Surrogate-model predictions

ML-predicted DFT-HSE06 predicts that the (Liᵢ–La_Zr) defect complex in monoclinic zirconium(IV) oxide (remark: shallow levels aren't counted) has an ε(+1/+2) − E_v of 0.27 eV.
ML-DFT-HSE06 gives the (Ta_Hf–Ba_Hf) defect complex in hafnium(IV) oxide (Pca2₁, #29) an association energy ((Ba_Hf–Ta_Hf)⁺² from Ba_Hf⁺¹ + Ta_Hf⁺¹, energy released on pairing) of 0.22 eV.
surrogate DFT-HSE06 gives the (Naᵢ–Ge_Al) defect complex in theta-aluminum(III) oxide an association energy (Fermi level at the conduction band minimum, energy released on pairing) of 0.77 eV.
ML-estimated DFT-HSE06 gives an interstitial vanadium atom next to an Au dopant on a C site in 4H-carborundum (P6₃mc, #186) an association energy ((Au_C–vanadiumᵢ)⁰ from Au_C⁻¹ + vanadiumᵢ⁺¹, energy released on pairing) of 2.7 eV.
surrogate DFT-HSE06 predicts that interstitial Ni (Niᵢ) diffusion in elemental silicon (Fd3̄m, #227) (diamond-cubic, 1+ charge state) has a migration barrier of 0.21 eV.
estimated DFT-HSE06 predicts that the (Oᵢ–Cᵢ) defect complex in wurtzite gallium mononitride (P6₃mc, #186) has an association energy (Fermi level in the middle of the gap, energy released on pairing) of 1.59 eV.
ML-estimated DFT-HSE06 predicts that an interstitial vanadium atom next to a La dopant on an Al site in w-aluminium nitride (remark: shallow levels aren't counted) has an E_c − ε(-1/0) of 0.38 eV.